Output of a DFT surrogate for materials that may not exist:

formula, space group, case, method, remark, (+/0) charge transition level above the VBM [eV]
NaTlTe, P321, interstitial Tl, ML-hybrid DFT (HSE06), further charges may be stable, 1.36
Li3NbHg3S7, "P-1, #2", chlorine dopant on a sulfur site, ML-hybrid DFT (HSE06), further charges may be stable, 1.84
Ag2Zr(SeO3)2F2, "Cmce, #64", chlorine dopant on an oxygen site, ML-hybrid DFT (HSE06), further charges may be stable, 1.48
BiMgGaS4, "Imma, #74", manganese dopant on a gallium site, ML-r²SCAN with HSE06 band edges, further charges may be stable, 0.32
NdYSc2O6, "P2_1/m, #11", native neodymium interstitial, ML-r²SCAN with HSE06 band edges, further charges may be stable; 4f levels left out, 4.91
CdSbP, "C2, #5", hydrogen interstitial, ML-hybrid DFT (HSE06), further charges may be stable, 0.71
Na5WO4N, "Cmc2_1, #36", chlorine dopant on an oxygen site, ML-r²SCAN with HSE06 band edges, further charges may be stable, 3.19
CaCd4S5, "P3m1, #156", holmium dopant on a cadmium site, ML-r²SCAN+rVV10 with HSE06 band edges, further charges may be stable; 4f levels left out, 2.32